Surrogate-model predictions for real and hypothetical materials (not simulated directly).

With ML-r2SCAN+rVV10, we obtain for the (001) surface of tetragonal InSr2Sb2F (space group P4_2/mcm) an ionization energy of 3.64 eV.
Calculations on the (10-2) surface of Ba2Sb3 (space group P21/c) with ML-DFT (r2SCAN) yield an ionization energy of 3.26 eV.
Calculations on the (010) surface of orthorhombic Cu3Ho2RbS5 (space group Cmcm) with ML-DFT (r2SCAN) (remark: 4f levels left out) yield an ionization energy of 2.27 eV.
Calculations on the (010) surface of orthorhombic CoGaCeBa2O7 (space group F222) with ML-DFT (r2SCAN) yield an ionization energy of 4.59 eV.
Calculations on the (001) surface of orthorhombic AmBe2Si2O7 (space group Pmn2_1) with ML-DFT (r2SCAN) yield an ionization energy of 2.62 eV.
Calculations on the (101) surface of monoclinic SnCdCs6Sb4 (space group P2_1/m) with ML-DFT (r2SCAN) yield an ionization energy of 2.42 eV.
With ML-DFT (r2SCAN), we obtain for the (11-2) surface of monoclinic InMgF5 (space group C2/c) an ionization energy of 9.12 eV.
Calculations on the (10-11) surface of trigonal Mg2BaAs2 (space group P-3m1) with ML-DFT (r2SCAN) yield an ionization energy of 3.77 eV.
Calculations on the (10-14) surface of rhombohedral La6TeO12 (space group R-3) with ML-DFT (r2SCAN) yield an ionization energy of 5.04 eV.
Calculations on the (103) surface of tetragonal BeZn4HgTe6 (space group P-42_1m) with ML-r2SCAN+rVV10 yield an ionization energy of 5.39 eV.
With ML-r2SCAN+rVV10, we obtain for the (001) surface of KGa3As2S2 (space group I-4m2) an ionization energy of 2.07 eV.
Calculations on the (0001) surface of trigonal Sn2GeO6 (space group P-31m) with ML-r2SCAN+U yield an ionization energy of 8.31 eV.
With ML-DFT (r2SCAN), we obtain for the (001) surface of tetragonal Ni19Fe3Sr2BaO26 (space group I4/mmm) an ionization energy of 2.74 eV.
With ML-r2SCAN+rVV10, we obtain for the (10-1) surface of InGa3Se5 (space group P1) an ionization energy of 5.65 eV.
Calculations on the (001) surface of monoclinic Sn4Ca3SrI16 (space group C2) with ML-r2SCAN+rVV10 yield an ionization energy of 6.26 eV.
With ML-DFT (r2SCAN), we obtain for the (11-20) surface of Sr2Ca5TiTe2O7 (space group R3m) an ionization energy of 3.23 eV.
Calculations on the (001) surface of orthorhombic TaHfTlO5 (space group Pnma) with ML-DFT (r2SCAN) yield an ionization energy of 5.88 eV.
Calculations on the (11-20) surface of AuSiAsS (space group R3m) with ML-r2SCAN+rVV10 yield an ionization energy of 5.48 eV.
Calculations on the (011) surface of orthorhombic Hf2Na2O5 (space group Pnna) with ML-DFT (r2SCAN) yield an ionization energy of 5.10 eV.
Calculations on the (111) surface of cubic TlLi3F8 (space group Pa-3) with ML-DFT (r2SCAN) yield an ionization energy of 9.24 eV.
Calculations on the (20-1) surface of monoclinic LaGaO4 (space group C2/m) with ML-r2SCAN+U+rVV10 yield an ionization energy of 5.84 eV.
With ML-r2SCAN+rVV10, we obtain for the (100) surface of triclinic C12H18O7 (space group P-1) an ionization energy of 5.77 eV.
Calculations on the (110) surface of tetragonal Sm3Si6N11 (space group P4bm) with ML-DFT (r2SCAN) (remark: 4f levels left out) yield an ionization energy of 3.48 eV.
With ML-r2SCAN+rVV10, we obtain for the (100) surface of monoclinic Sb2SiS5 (space group C2) an ionization energy of 6.01 eV.
Calculations on the (100) surface of tetragonal CoZnS2 (space group P-4m2) with ML-DFT (r2SCAN) yield an ionization energy of 5.83 eV.
Calculations on the (111) surface of monoclinic C6H10N8O8Zn3 (space group P2_1/c) with ML-r2SCAN+rVV10 yield an ionization energy of 6.59 eV.
With ML-DFT (r2SCAN), we obtain for the (110) surface of AsIrS (space group P213) an ionization energy of 5.15 eV.
Calculations on the (40-1) surface of monoclinic InYSe2 (space group C2/m) with ML-r2SCAN+rVV10 yield an ionization energy of 4.69 eV.
With ML-DFT (r2SCAN), we obtain for the (11-1) surface of CsHgAlTe3 (space group C2/c) an ionization energy of 4.71 eV.
With ML-DFT (r2SCAN), we obtain for the (0001) surface of trigonal Ta4Zr3Ba8O24 (space group P-3m1) an ionization energy of 4.96 eV.
With ML-DFT (r2SCAN), we obtain for the (100) surface of orthorhombic Ag2AsRhS4 (space group Pbam) an ionization energy of 5.34 eV.
Calculations on the (210) surface of cubic Zr2Am2O7 (space group Fd-3m) with ML-DFT (r2SCAN) yield an ionization energy of 4.01 eV.